Values estimated by a neural network for real and hypothetical materials (not first-principles results).

Task: estimate the ML-r2SCAN+rVV10 result for a-Sb<sub>13</sub>Se<sub>72</sub>Te<sub>15</sub> (remark: a learned potential made the glass).
Answer: elastic modulus (E) 15.8 GPa

Q: What does ML-r2SCAN+rVV10 give for a-Sb<sub>8</sub>S<sub>54</sub>Te<sub>38</sub> (remark: a learned potential made the glass)?
A: The elastic modulus (E) is 16.8 GPa.

Q: What does ML-DFT (r2SCAN) give for amorphous Co<sub>50</sub>Fe<sub>35</sub>La<sub>15</sub> alloy (remark: a learned potential made the glass; the modulus is about 15% above a fully relaxed glass's)?
A: The elastic modulus (E) is 90 GPa.

Q: What does ML-r2SCAN+rVV10 give for amorphous Y47Sc29Zr18Hf6 oxide (remark: a learned potential made the glass)?
A: The elastic modulus (E) is 128 GPa.

Q: What does ML-r2SCAN+rVV10 give for amorphous Ge7Se64Te29 (remark: a learned potential made the glass)?
A: The elastic modulus (E) is 15.1 GPa.

Q: What does ML-r2SCAN+rVV10 give for a-Al<sub>0.8</sub>Zr<sub>0.2</sub>O<sub>1.067</sub>N<sub>0.356</sub> (remark: a learned potential made the glass)?
A: The elastic modulus (E) is 166 GPa.

Task: estimate the ML-DFT (r2SCAN) result for a-Zr<sub>45</sub>B<sub>40</sub>Al<sub>15</sub> (remark: a learned potential made the glass; the modulus is about 15% above a fully relaxed glass's).
Answer: elastic modulus (E) 158 GPa

Q: What does ML-r2SCAN+rVV10 give for a-Si<sub>34</sub>H<sub>33</sub>N<sub>28</sub>O<sub>5</sub> (mass density 2.348 g cm⁻³) (remark: a learned potential made the glass)?
A: The elastic modulus (E) is 103 GPa.